1. cubic TiFe4O12 [Im-3], neutral oxygen monovacancy, oxygen-rich environment: ML-r²SCAN energy of formation 0.3 eV
2. CdMn4Se5 [R3m]: ML-r²SCAN (remark: without LO-TO splitting) highest Γ-point phonon frequency 237 cm^-1
3. monoclinic PbGa4O8(100) slab [C2/m]: ML-r²SCAN surface energy per unit area 0.8 J m⁻²
4. amorphous Fe55B28Si17 at 2.455 g/cm³: ML-r2SCAN+rVV10 (remark: a learned potential made the glass) energy of formation 0.1 eV per atom
5. Mg(0001) on TaN-ended Ta2N(10−11) (ε-Fe2N structure): ML-r2SCAN+rVV10 (remark: this method failed a lab check) interface separation energy 1.9 J m⁻²
6. AlInN2(100) [wurtzite (11-20)] on Rb2O(110): ML-r2SCAN+rVV10 with HSE06 band edges valence band offset of AlInN2 with respect to Rb2O 0.2 eV
7. Sc0.6Zr0.4O1.46N0.16/monolayer WS2 gate stack: ML-r2SCAN with hybrid band edges (remark: a learned potential made the glass; this method failed a lab check) conduction band offset (barrier for electrons) 1.9 eV
8. monoclinic KNaZn2Si4O10F2 [C2/m]: ML-HSE optical permittivity ε_opt 2.3
9. Sc3S3(PS4) [R3m], (11-20) surface, from the bulk band edges: ML-r2SCAN+U ionization energy 6.5 eV
10. monolayer PdSe2 on Ru(11-20): ML-r2SCAN+rVV10 unrelaxed work of adhesion 5.3 J m⁻²
11. non-crystalline Y0.48Si0.35Sc0.17Ox: ML-r²SCAN (remark: a learned potential made the glass) ΔEf -3.5 eV per atom
12. orthorhombic Y3Si5ON9 [Pbcm], neutral oxygen monovacancy, oxygen-rich environment: ML-r²SCAN energy of formation 6.0 eV
13. amorphous Ge34Zr37Te29: ML-r2SCAN+rVV10 (remark: a learned potential made the glass) mass density 6.0 g cm⁻³
14. V(110) bonded to scheelite-type SrMoO4(001): ML-r2SCAN+rVV10 with HSE06 band edges Schottky barrier to the conduction band 0.7 eV
15. monoclinic Ga2O3(100) with a Cr(111) overlayer: ML-r2SCAN+rVV10 with HSE06 band edges (remark: this method failed a lab check) Schottky barrier to the conduction band 0.0 eV
16. non-crystalline Se0.62As0.16Ge0.14Ga0.08: ML-HSE (remark: a learned potential made the glass) estimated bandgap without tail states 2.2 eV